Estimates for ideal, clean interfaces

According to ML-predicted r2SCAN+rVV10, RuAl(110) on WO3(010) (monoclinic tungsten trioxide structure) (remark: this method failed a lab check: a work of adhesion's change between two substrates) has a work of separation of 1.17 J m-2.

At the ML-predicted r2SCAN+rVV10 level, Pnnm FeSe2(010) on Pa-3 MgTe2(110) shows a work of separation of 0.71 J m-2.

At the ML-predicted r2SCAN+rVV10 level, the Pb (111)/Si-terminated La$_{2}$SiO$_{5}$ (010) interface (remark: this method failed a lab check: a work of adhesion's change between two substrates) shows a work of separation of 0.44 J m-2.

According to ML-predicted r2SCAN+rVV10, the NaMgF$_{3}$ (101)/La$_{2}$Sn$_{2}$O$_{7}$ (100) interface has a work of separation of 0.94 J m-2.